| Crystal | Symmetry | Functional | Remark | Estimated VBM–CBM gap [eV] |
|---|---|---|---|---|
| K5Ag5Te2S3O20 | P-1 | ML-HSE | - | 3.6 |
| Na2Hg3Ge3P4S4 | P-4 | ML-HSE | - | 1.9 |
| Ba3MgSi2 | Ibam | ML-HSE | - | 0.2 |
| CoSn4CF11 | I-4m2 | ML-HSE | - | 3.6 |
| KNaSi2O5 | R3 | ML-G0W0 with spin-orbit coupling | - | 8.0 |
| CrRhF6 | I41/a | ML-HSE | - | 3.4 |
| Li4SeS | P4/mmm | ML-HSE | - | 3.9 |
| La7GdNb24O72 | P1 | ML-HSE | - | 4.1 |
| RbTl3Sn2F12 | P-1 | ML-G0W0 with spin-orbit coupling | - | 6.8 |
| Li2Mg3Sn2Te6 | Fdd2 | ML-HSE | - | 1.3 |
| K3V4O10(BO3) | P3 | ML-HSEsol | - | 3.7 |
| CdPr4O7 | C2/c | ML-G0W0 with spin-orbit coupling | 4f levels left out | 4.6 |
| Rb2U2HfS6 | C2/m | ML-HSE | - | 0.5 |
| Cs2Rb2SiGeO6 | Amm2 | ML-HSE | - | 5.1 |
| GdIrO3 | P21/c | ML-DD-r2SCANH with spin-orbit coupling | - | 2.5 |
| SrGe(PO4)2 | C2/m | ML-G0W0 with spin-orbit coupling | - | 8.0 |
| LaPt5Ge2 | R-3m | ML-HSE | - | 0.0 |
| CuPd2Te3 | P-3m1 | ML-GW (G0W0@r2SCAN) | - | 0.2 |
| Al2Ag4B2SO7 | C2 | ML-DD-r2SCANH with spin-orbit coupling | - | 3.0 |
| Y3MoO6 | R-3 | ML-HSE | - | 3.2 |
| Ca13Y6F43 | R3 | ML-HSE | - | 1.3 |
| Sc4MgSnC2 | P-6m2 | ML-HSE | - | 0.0 |
| K2SnSbH | P21/m | ML-HSE | - | 1.0 |
| ErNa3Fe4O12 | Im-3 | ML-HSE | 4f levels left out | 0.0 |